Formula	Space group	Theory	Stiffness matrix element C$_{33}$ [GPa]
Sc$_4$CoGe$_2$Zn	R$\bar{3}$m, no. 166	ML-r2SCAN	181